Estimates for ideal, clean interfaces

| Compound | Method | Remark | Work of separation [J/m²] |
|---|---|---|---|
| NdCd (100) (Pm$\bar{3}$m) deposited on SrCuAs (10$\bar{1}$0) (P6$_{3}$/mmc) | surrogate r2SCAN+rVV10 | this method failed a lab check: work of separation | 1.53 |
| Ta$_{2}$C (01$\bar{1}$1) (P$\bar{3}$m1) deposited on Ir$_{2}$P (100) (Fm$\bar{3}$m) | surrogate r2SCAN+rVV10 | - | 5.88 |
| La (001) on Ni$_{2}$B (101) | surrogate r2SCAN+rVV10 | this method has passed no lab check, and failed one on pairs that react | 3.46 |
| P63/mmc LaSeF(10-10) on P4/nmm TmOI(001) | surrogate r2SCAN+rVV10 | - | 0.14 |
| VNi$_{3}$ (101) (I4/mmm) deposited on Ni$_{3}$Si (111) (Pm$\bar{3}$m) | surrogate r2SCAN+rVV10 | - | 4.71 |
| LiPb (10$\bar{1}$1) (R$\bar{3}$m) deposited on ZrH$_{2}$ (112) (I4/mmm) | surrogate r2SCAN+rVV10 | - | 1.56 |
| ZrMo$_{2}$ (110) (Fd$\bar{3}$m) deposited on Ti$_{3}$O (10$\bar{1}$1) (P$\bar{3}$1c) | surrogate r2SCAN+rVV10 | - | 4.17 |
| Ru$_{2}$Si (001) (Pnma) deposited on YSF (0001) (P6$_{3}$/mmc) | surrogate r2SCAN+rVV10 | this method failed a lab check: work of separation | 0.65 |